Values estimated by a neural network for materials that may not exist (not simulated directly)

## F6MnNb (110) (space group Fm-3m, #225), from the bulk band edges
ML-r2SCAN+U results
ionization energy: 5.03 eV

## K2Se4Zn3 (010) (space group Ibam, #72), from the bulk band edges
ML-r2SCAN+rVV10 results
ionization energy: 5.11 eV

## CuSb2F12 (copper(II) hexafluoroantimonate) (space group P-1, #2), (001) surface, from the bulk band edges
ML-r2SCAN+U results
ionization energy: 10.00 eV

## SrLu2O4 (strontium lutetium oxide) (space group Pnma, #62), (001) surface, from the bulk band edges
ML-HSE06 results
ionization energy: 6.22 eV

## AlLaO3 (space group R-3c), (10-14) surface, from the bulk band edges
ML-r2SCAN results
ionization energy: 6.75 eV

## AsPSnZn (001) (space group I212121, #24), from the bulk band edges
ML-r2SCAN results
ionization energy: 5.13 eV

## MnO8Ti3 (0001) (space group R-3m, #166), from the bulk band edges
ML-r2SCAN+rVV10 results
ionization energy: 8.69 eV

## B2BaO7Sb2 (010) (space group Cmcm, #63), from the bulk band edges
ML-r2SCAN results
ionization energy: 5.69 eV

## FeHf2F11 (space group Ibam), (031) surface, from the bulk band edges
ML-r2SCAN+U results
ionization energy: 10.62 eV

## Bi2O3 (bismuth oxide) (space group Pccn, #56), (100) surface, from the bulk band edges
ML-HSE06 results
ionization energy: 5.63 eV

## AgMg2InTe4 (space group I-42m), (101) surface, from the bulk band edges
ML-HSE06 results
ionization energy: 5.95 eV

## CeO8Sn3 (102) (space group P-1, #2), from the bulk band edges
ML-r2SCAN results
ionization energy: 7.46 eV

## Mg2CdO3 (space group P-3m1), (0001) surface, from the bulk band edges
ML-HSE06 results
ionization energy: 5.71 eV

## Y3Si2O8Cl (space group Pnma), (011) surface, from the bulk band edges
ML-HSE06 results
ionization energy: 7.79 eV

## ThZr2O6 (space group C2/c), (10-1) surface, from the bulk band edges
ML-HSE06 results
ionization energy: 7.41 eV

## MnO56Pt15Sc16 (11-23) (space group R-3m, #166), from the bulk band edges
ML-r2SCAN results
ionization energy: 6.21 eV